Machine-learning estimates for materials that may not exist (not calculations):

- Ca3SeS2 (P-3m1): ML-r²SCAN and r²SCAN+rVV10 ε_inf 4.76
- Ba4FeNbO8 (Cmmm): ML-r²SCAN+U and HSE06 ε_inf 4.33
- ScGaO3 (Imma): ML-DFT (r2SCAN) ε_inf 4.26
- KNaInBiSe4 (C2/c): ML-r²SCAN and r²SCAN+rVV10 ε_inf 7.45
- Mn4OF8 (Cc): ML-hybrid DFT (HSE06) ε_inf 2.90
- BaLi4AlSb3Te9 (Pm): ML-hybrid DFT (HSE06) ε_inf 10.7
- FeNbO4 (C2/m): ML-r²SCAN+U and HSE06 ε_inf 4.69
- Rb2Y8Ag7SbS18 (P212121): ML-DFT (r2SCAN) ε_inf 6.46